## tetragonal Au2 Co2 Sn3 Y7 [P4/m]
ML-r2SCAN meta-GGA results
reflectivity at 650 nm: 49 %

## hexagonal La2 Pt3 V1 [P63/mmc]
ML-r2SCAN meta-GGA results
reflectivity at 650 nm: 56 %

## CaIr2Sb2 [P4/nmm]
ML-r2SCAN meta-GGA results
reflectivity at 650 nm: 54 %

## tetragonal Ca1 Sb4 Zn1 Zr2 [P4/n]
ML-r2SCAN meta-GGA results
reflectivity at 650 nm: 46 %

## orthorhombic Ba5 Mg1 [Cmmm]
ML-r2SCAN meta-GGA results
reflectivity at 650 nm: 61 %

## Y2ZrZn5 [Amm2]
ML-r2SCAN meta-GGA results
reflectivity at 650 nm: 56 %

## monoclinic Ac1 Ag4 Au2 Lu2 Si4 W2 [Pm]
ML-r2SCAN meta-GGA results
reflectivity at 650 nm: 50 %

## trigonal Al1 Fe1 In3 Mg1 Nb1 Pd2 [P3]
ML-r2SCAN meta-GGA results
reflectivity at 650 nm: 56 %

## monoclinic Bi2 Ni1 Ru8 [C2/m]
ML-r2SCAN meta-GGA results
reflectivity at 650 nm: 68 %

## Ti4Co3AgGe12Pt3 [P3m1]
ML-r2SCAN meta-GGA results
reflectivity at 650 nm: 53 %

## tetragonal In3 Mg12 Si1 [P4/mmm]
ML-r2SCAN meta-GGA results
reflectivity at 650 nm: 81 %

## tetragonal Ir1 Pd1 Sr2 Zn1 [P4/nmm]
ML-r2SCAN meta-GGA results
reflectivity at 650 nm: 48 %

## MgO4Ir [C2/m]
ML-r2SCAN meta-GGA results
reflectivity at 650 nm: 45 %

## VSb6Te9O2 [P-3m1]
ML-r2SCAN+rVV10 results
reflectivity at 650 nm: 57 %

## monoclinic Ag2 Au8 Ru1 [C2/m]
ML-r2SCAN meta-GGA results
reflectivity at 650 nm: 69 %

## orthorhombic Au1 Li1 Se4 Sn2 [Fmm2]
ML-r2SCAN+rVV10 results
reflectivity at 650 nm: 31 %

## hexagonal P2 Rh1 Zr2 [P63/mmc]
ML-r2SCAN meta-GGA results
reflectivity at 650 nm: 53 %

## orthorhombic Co7 Ga35 P1 Ru2 Sc7 [Amm2]
ML-r2SCAN meta-GGA results
reflectivity at 650 nm: 55 %

## Y6MgCu4Ir3 [I4/mmm]
ML-r2SCAN meta-GGA results
reflectivity at 650 nm: 52 %

## hexagonal Cu1 Ga1 Hf1 [P63mc]
ML-r2SCAN meta-GGA results
reflectivity at 650 nm: 54 %

## monoclinic Au3 Ir6 Nb2 Pt1 [C2/m]
ML-r2SCAN meta-GGA results
reflectivity at 650 nm: 63 %

## tetragonal Fe1 Ge2 Pt2 [I4/mmm]
ML-r2SCAN meta-GGA results
reflectivity at 650 nm: 56 %

## YPdCuGe2 [I-4m2]
ML-r2SCAN meta-GGA results
reflectivity at 650 nm: 49 %

## Co4Se [Pm-3m]
ML-r2SCAN meta-GGA results
reflectivity at 650 nm: 59 %

## Mg3Sc6Cr12Se5O10 [R3m]
ML-r2SCAN meta-GGA results
reflectivity at 650 nm: 33 %

## hexagonal P6 Pa6 S2 Te1 Th3 [P63/mmc]
ML-r2SCAN meta-GGA results
reflectivity at 650 nm: 42 %

## tetragonal Au1 Co1 Fe2 In1 Ir3 Ni1 [P4/mmm]
ML-r2SCAN meta-GGA results
reflectivity at 650 nm: 62 %

## rhombohedral Ir8 La3 Sr1 [R3m]
ML-r2SCAN meta-GGA results
reflectivity at 650 nm: 71 %

## Ca3RhCu2ZnIn2 [Amm2]
ML-r2SCAN meta-GGA results
reflectivity at 650 nm: 66 %

## tetragonal Sc1 Sn2 Te3 Y6 [P4/m]
ML-r2SCAN+rVV10 results
reflectivity at 650 nm: 41 %

## tetragonal Cu2 Rh1 Sn1 [P4/mmm]
ML-r2SCAN meta-GGA results
reflectivity at 650 nm: 53 %

## orthorhombic Ge3 Rh4 Sr2 [Cmce]
ML-r2SCAN meta-GGA results
reflectivity at 650 nm: 56 %